The following values are all machine-learning estimates of the named functional's results, rather than calculations or measurements. Some random noise has been added.

Estimated r2SCAN meta-GGA predicts the relaxed adhesion energy (work per area to split the interface, minimized over which surface keeps the impurity) for an overlayer of Os(0001) on B-terminated NbB$_2$(0001) with 3.4 atoms/nm² of Al at the buried interface (remark: not checked against measurements) to be 1.5 J/m².
Entry for Al$_3$Sc(111) on VSi-terminated V$_3$Si(001) with 0.45 ML of H trapped beneath the film (remark: not checked against measurements): estimated r2SCAN meta-GGA relaxed work of separation = about 2.05 J/m².
Estimated r2SCAN+rVV10 relaxed adhesion energy (work per area to split the interface, minimized over which surface keeps the impurity) for the Be(0001)/MoB$_2$(10$\bar{1}$4) interface with 5.7 O atoms per square nanometre (remark: this method has passed no lab check, and failed one on pairs that react): about 1.78 J/m².
In this work, the separation energy per unit area (after relaxation, impurity kept on the side that minimizes the energy) for the V(110)/Hf-terminated SrHfO$_3$(101) stack with C at 5.3 atoms per nm² between the layers (remark: not checked against measurements) at the estimated r2SCAN meta-GGA level is about 1.43 J/m².
Note that the estimated r2SCAN+rVV10 relaxed work of separation (cost per unit area of detaching the film, with the impurity on the more favourable face) for Cd(0001) on YTaO$_4$($\bar{1}$11) with 13.0 atoms/nm² of Cl where the two meet (remark: this method failed a lab check: a work of adhesion's change between two substrates) is about 0.4 J/m².
Estimated relaxed work of separation (impurity left on the energetically preferred surface) for Pt(001) bonded to LiCl(001) with C at 4.8 atoms per nm² in between (remark: not checked against measurements) (estimated r2SCAN meta-GGA): 0.1 J/m².
At the estimated r2SCAN meta-GGA level, the work of separation (relaxed, with the impurity staying on whichever surface gives the lower energy) for LiAlO$_2$(100) covered first with 4.2 atoms of Si per square nanometre and then with Ru(0001) (remark: not checked against measurements) is about 0.7 J/m².
If you need the interfacial work of separation for an interface holding a sheet density of 7.9e14 Ti atoms per cm² between Ir(111) and ZnTiO$_3$(0001) (remark: this method failed a lab check: a work of adhesion's change between two substrates), estimated r2SCAN+rVV10 gives 3.62 J/m².
Estimated r2SCAN+rVV10 separation energy per unit area (after relaxation, impurity kept on the side that minimizes the energy) for TaSi$_2$(10$\bar{1}$1) covered first with H at a coverage of 1.20 ML and then with Sb(0001) (remark: this method has passed no lab check, and failed one on pairs that react): 0.70 J/m².
In estimated r2SCAN meta-GGA, the relaxed separation work (lower of the values for leaving the impurity on the film or on the substrate) associated with the Mg(0001)/MoB$_2$(10$\bar{1}$4) junction incorporating an amount of H equivalent to 0.23 ML (remark: not checked against measurements) is about 2.12 J/m².
